{"formula": "Hf6LaBi2", "sg": "P-62m", "xc": "ML-r²SCAN", "imaginary part of the dielectric constant at a wavelength of 633 nm": 23}
{"formula": "Y2Sr2O5", "sg": "Pnma, orthorhombic", "case": "at a temperature of 300 K", "xc": "ML-r²SCAN", "frequency below which phonons contribute 90% of κL [1/cm]": 153}
{"formula": "Pt2MgY", "sg": "P4/mmm, tetragonal", "xc": "ML-r²SCAN", "12 component of the elastic stiffness tensor in Voigt notation [GPa]": 102}
{"formula": "YBrZr4", "sg": "Cmmm", "xc": "ML-r²SCAN", "cohesive energy Ec [eV atom⁻¹]": 5.1}